According to ML-r2SCAN with HSE06 band edges, a vacancy on the Rh sublattice (VRh) in Ba2GaRhSe5 (space group P-43m, No. 215) (in the growth that favours it most) (remark: further charges may be stable) has a formation energy (E_F = E_g/2) of 1.40 eV.
According to an ML model of the study of a defect (r2SCAN, against HSE06's band edges), Si on the vanadium site (Si_{V}) in magnesium metavanadate (space group C2/m, No. 12) (remark: further charges may be stable) has a formation energy of the defect with the Fermi level at mid-gap, under growth conditions that favour it of 2.17 eV.
At the ML model of the study of a defect (r2SCAN, against HSE06's band edges) level, interstitial H in RuSi (space group P213) (remark: further charges may be stable) shows a formation energy of the defect with the Fermi level at mid-gap, under growth conditions that favour it of 1.54 eV.
At the ML-r2SCAN with HSE06 band edges level, Ge on Ga's site in Ga27As26N (space group P1) (in the growth that favours it most) (remark: further charges may be stable) shows a formation energy (E_F = E_g/2) of 0.48 eV.
According to ML-r2SCAN+rVV10 with HSE06 band edges, Ga on Si's site in La3CuSiSe7 (space group P63) (in the growth that favours it most) (remark: further charges may be stable) has a formation energy (E_F = E_g/2) of -0.47 eV.
According to ML-r2SCAN with HSE06 band edges, vanadium on the Mg site in MgGa2C2 (space group P-3m1, No. 164) (in the growth that favours it most) (remark: further charges may be stable) has a formation energy (E_F = E_g/2) of 1.41 eV.
At the ML-r2SCAN with HSE06 band edges level, Ge on the P site (GeP) in HgP2 (space group P43212, No. 96) (in the growth that favours it most) (remark: further charges may be stable) shows a formation energy (E_F = E_g/2) of 0.52 eV.
At the ML-r2SCAN with HSE06 band edges level, Ba on the K site (BaK) in K4PbPu3O12 (space group Im-3m, No. 229) (in the growth that favours it most) (remark: further charges may be stable) shows a formation energy (E_F = E_g/2) of -0.37 eV.
At the ML-r2SCAN with HSE06 band edges level, Al on the In site (AlIn) in ordered InAs0.75P0.25 (space group P-43m, No. 215) (in the growth that favours it most) (remark: further charges may be stable) shows a formation energy (E_F = E_g/2) of 0.04 eV.
At the ML-r2SCAN with HSE06 band edges level, a vacancy on the In sublattice (VIn) in lanthanum indate (space group Pnma, No. 62) (in the growth that favours it most) (remark: further charges may be stable) shows a formation energy (E_F = E_g/2) of 2.28 eV.
According to ML-r2SCAN with HSE06 band edges, a La-on-Fe antisite defect (LaFe) in lanthanum ferrite (space group R-3c, No. 167) (in the growth that favours it most) (remark: further charges may be stable) has a formation energy (E_F = E_g/2) of 3.60 eV.
According to ML-r2SCAN with HSE06 band edges, Sm on Sn's site in Be2Sn2As3P (space group C2) (in the growth that favours it most) (remark: further charges may be stable) has a formation energy (E_F = E_g/2) of 2.28 eV.
According to ML-r2SCAN+rVV10 with HSE06 band edges, Br on the Se site (BrSe) in La10Se19 (space group P42/n, No. 86) (in the growth that favours it most) (remark: further charges may be stable) has a formation energy (E_F = E_g/2) of 0.17 eV.
According to ML-r2SCAN with HSE06 band edges, B in an interstitial position (B_{i}) in La5O2NS4 (space group C2/m, No. 12) (in the growth that favours it most) (remark: further charges may be stable) has a formation energy (E_F = E_g/2) of 0.99 eV.
According to ML-r2SCAN with HSE06 band edges, Li on the Be site (LiBe) in Cs8Be3CdTe5Se3 (space group P-43m, No. 215) (in the growth that favours it most) (remark: further charges may be stable) has a formation energy (E_F = E_g/2) of -0.11 eV.
At the ML model of the study of a defect (r2SCAN, against HSE06's band edges) level, O on the N site (ON) in ordered In0.5Al0.5N (space group Pna21, No. 33) (remark: further charges may be stable) shows a formation energy of the defect with the Fermi level at mid-gap, under growth conditions that favour it of 0.05 eV.
At the ML model of the study of a defect (r2SCAN, against HSE06's band edges) level, Ti on the C site (TiC) in Eu2Si2C3O12 (space group Pc, No. 7) (remark: further charges may be stable) shows a formation energy of the defect with the Fermi level at mid-gap, under growth conditions that favour it of 1.61 eV.
According to an ML model of the study of a defect (r2SCAN, against HSE06's band edges), O in an interstitial position (O_{i}) in iron tetraphosphide (space group C2/c, No. 15) (remark: further charges may be stable) has a formation energy of the defect with the Fermi level at mid-gap, under growth conditions that favour it of 1.74 eV.
At the ML-r2SCAN with HSE06 band edges level, Te on Zn's site in Zn3Te2O9 (space group P21/m) (in the growth that favours it most) (remark: further charges may be stable) shows a formation energy (E_F = E_g/2) of 0.87 eV.
According to an ML model of the study of a defect (r2SCAN, against HSE06's band edges), Cu in an interstitial position (Cu_{i}) in beryllium oxide (space group P63mc, No. 186) (remark: further charges may be stable) has a formation energy of the defect with the Fermi level at mid-gap, under growth conditions that favour it of 7.79 eV.
According to ML-r2SCAN+rVV10 with HSE06 band edges, Al in an interstitial position (Al_{i}) in Sr5P8 (space group C2/m, No. 12) (in the growth that favours it most) (remark: further charges may be stable) has a formation energy (E_F = E_g/2) of 2.30 eV.
At the ML-r2SCAN+rVV10 with HSE06 band edges level, a vacancy on the Cu sublattice (VCu) in CuInHfS3 (space group Cmcm, No. 63) (in the growth that favours it most) (remark: further charges may be stable) shows a formation energy (E_F = E_g/2) of 0.04 eV.
At the ML-r2SCAN with HSE06 band edges level, a vacancy on the Cu sublattice (VCu) in CuCdBiS3 (space group Cm, No. 8) (in the growth that favours it most) (remark: further charges may be stable) shows a formation energy (E_F = E_g/2) of 0.22 eV.